MgInGaS4 (P4_122, No. 91) | ML-hybrid DFT (HSE06) | estimated band gap: 2.22 eV
Cs12LiAg2I9 (Im-3m, No. 229) | ML-HSEsol | estimated band gap: 0.99 eV
CsNa2LiBaMg3F12 (Cmcm) | ML-hybrid DFT (HSE06) | estimated band gap: 8.96 eV
CdIn4Sb4Se (R3m, No. 160) | ML-hybrid DFT (HSE06) | estimated band gap: 0.32 eV
ReH3 (P21/m) | ML-hybrid DFT (HSE06) | estimated band gap: 0.00 eV
CaNiRuAs2 (I-4m2) | ML-hybrid DFT (HSE06) | estimated band gap: 0.00 eV
Ba2TiO4 (I4/mmm, No. 139) | ML-QSGW | estimated band gap: 4.95 eV
MnAl7V7WO32 (Pm, No. 6) | ML-hybrid DFT (HSE06) | estimated band gap: 2.14 eV
Ta2Co3GeAs18Rh8 (P-62m, No. 189) | ML-hybrid DFT (HSE06) | estimated band gap: 0.00 eV
Cs12Sn3Pt6Cl28 (I-4c2, No. 120) | ML-hybrid DFT (HSE06) | estimated band gap: 2.10 eV
Zn2Nb2Te5 (Cm, No. 8) | ML-hybrid DFT (HSE06) | estimated band gap: 0.00 eV
HfMgTe2 (R-3m, No. 166) | ML-hybrid DFT (HSE06) | estimated band gap: 0.00 eV
Y4NiO3 (P3_112, No. 151) | ML-hybrid DFT (HSE06) | estimated band gap: 0.00 eV
LiUI4Br2 (C2/m, No. 12) | ML-hybrid DFT (HSE06) | estimated band gap: 1.83 eV
LiLu3Al5B3O17 (P1, No. 1) | ML-hybrid DFT (HSE06) | estimated band gap: 7.06 eV
Ag2Be2SnS5 (P1) | ML-DD-r2SCANH with spin-orbit coupling | estimated band gap: 2.59 eV
Zr2CoRhGe2 (Pm, No. 6) | ML-hybrid DFT (HSE06) | estimated band gap: 1.21 eV
MnV3S8 (P6_3mc, No. 186) | ML-hybrid DFT (HSE06) | estimated band gap: 0.00 eV
Na3RuF7 (Cm, No. 8) | ML-hybrid DFT (HSE06) | estimated band gap: 2.67 eV
C11H9N3O2 (P21) | ML-hybrid DFT (HSE06) | estimated band gap: 3.18 eV
Sr2SeTe (R3m, No. 160) | ML-hybrid DFT (HSE06) | estimated band gap: 2.61 eV
CuSbP2 (I-42d, No. 122) | ML-hybrid DFT (HSE06) | estimated band gap: 0.23 eV
SrCa2CeP2S14 (Pnma) | ML-hybrid DFT (HSE06) | estimated band gap: 1.77 eV
CaBa2Br6 (C2/m, No. 12) | ML-hybrid DFT (HSE06) | estimated band gap: 5.42 eV